Approximate values from a learned model for possibly hypothetical materials.

ML-HSE06 + SOC run on AlAs₀.₂₅Sb₀.₇₅/Al₀.₄₃₇₅Ga₀.₅₆₂₅Sb heterojunction, strained to CdSe₀.₅Te₀.₅ (110) (remark: this method failed a lab check) finished: hole barrier from AlAs₀.₂₅Sb₀.₇₅ into Al₀.₄₃₇₅Ga₀.₅₆₂₅Sb = -0.32 eV